README: all listed values are machine-learned estimates of what the stated method would give and should not be cited as calculations or measurements. Some random noise has been added.

Estimated interstitial trapping energy (energy before capture minus energy after, neutral charge states throughout) for an interstitial Fe atom trapped by the As4V complex in Ge (ML-predicted HSE06): 2.5 eV.
Note that the ML-predicted HSE06 defect-defect binding energy for Si (Fd-3m) with the Zn-on-Si substitution sitting right next to one Al atom in an interstitial position (remark: all defects neutral) is 2.4 eV.
The association energy (energy released on pairing, with all species neutral) that ML-predicted HSE06 assigns to a defect pair in silicon with one Y atom in place of a host Si atom next to Ni at an interstitial site is 1.8 eV.
For the pairwise binding energy of Ru at an interstitial site with one Ru atom in place of a host Ge atom as its nearest neighbour in germanium (remark: all defects neutral), ML-predicted HSE06 yields about 1.44 eV.
According to ML-predicted HSE06, the attachment energy (one extra neutral interstitial joining a neutral cluster, positive if bound) for the vacancy-centred InV cluster in Ge (Fd-3m) with a single Ru interstitial attached equals 2.8 eV.
We consider one Zn atom in an interstitial position bound to a vacant site bordered by three Zn in substitutional positions in Si (Fd-3m), for which the ML-predicted HSE06 capture energy (drop in energy on adding one neutral interstitial to the neutral cluster) is 2.6 eV.
The table lists the ML-predicted HSE06 capture energy (drop in energy on adding one neutral interstitial to the neutral cluster) for the defect in germanium made by adding one W atom in an interstitial position to the S2V cluster as 2.3 eV.
The table lists the ML-predicted HSE06 binding energy for the H-on-Si substitution paired with an extra Zr atom between lattice sites at nearest-neighbour distance in SiGe (F-43m) (remark: all defects neutral) as 3.0 eV.
For one vanadium atom in an interstitial position in the first coordination shell of one Cu atom in an interstitial position in Ge, the ML-predicted HSE06 complex binding energy (sum of the two neutral formation energies minus that of the neutral pair) is 0.95 eV.
Within the ML-predicted HSE06 approximation, the defect-pair binding energy (all species neutral, positive for attraction) for the first-neighbour pair formed by a single Ni interstitial and substitutional Zn on the Si site in silicon takes the value 2.0 eV.
For reference, the ML-predicted HSE06 binding energy for the Pd_i defect as a nearest neighbour of a single Li atom replacing Ge in SiGe (remark: all defects neutral) is 3.2 eV.
The pairwise binding energy for the nearest-neighbour configuration of the V_Si defect and Br on the Ge sublattice in SiGe (F-43m) (remark: all defects neutral), according to ML-predicted HSE06, is about 3.08 eV.
If you need the neutral-pair binding energy (positive when the pair is more stable than its separate neutral parts) for the S_i defect and the Au-on-Ge substitution side by side in germanium, ML-predicted HSE06 gives 1.0 eV.
Question: For an extra Cr atom between lattice sites attached to the vacancy-dopant cluster Ga4V in germanium, what is the capture energy (drop in energy on adding one neutral interstitial to the neutral cluster) in ML-predicted HSE06? Answer: about 2.2 eV.
[ML-predicted HSE06] The interstitial trapping energy (energy before capture minus energy after, neutral charge states throughout) for the defect in Si (Fd-3m) made by adding an interstitial Ti atom to the vacancy-centred As3V cluster is 2.08 eV.
[ML-predicted HSE06] The pair stabilization energy (energy saved by combining two neutral defects into a neutral complex) for C on a host lattice site directly beside S occupying one Si site in silicon is 1.20 eV.
[ML-predicted HSE06] The defect binding energy (pair and separate parts all uncharged, positive means bound) for interstitial Ru adjacent to a single Cu interstitial in silicon is 0.84 eV.
